Surrogate-model predictions for possibly hypothetical materials (not simulated directly).

1. rhombohedral Sc4CrRh2 in R-3m, #166: ML-r2SCAN vm 2.88 km s⁻¹
2. hexagonal DyBa2 in P6/mmm, #191: ML-r2SCAN vm 1.45 km s⁻¹
3. PbWTe3 in Pnma: ML-r²SCAN+rVV10 vm 1.51 km s⁻¹
4. tetragonal Y9Zn23Ag4Bi in P4/mmm, #123: ML-r2SCAN vm 2.74 km s⁻¹
5. tetragonal HfCrIn in I4mm, #107: ML-r2SCAN vm 2.66 km s⁻¹
6. orthorhombic KGeSb4 in Pnma, #62: ML-r²SCAN+rVV10 vm 1.81 km s⁻¹
7. Al2CaZr3 in P4/mmm: ML-r2SCAN vm 3.32 km s⁻¹
8. NaBaTiTaO6 in R3m: ML-r²SCAN+rVV10 vm 3.88 km s⁻¹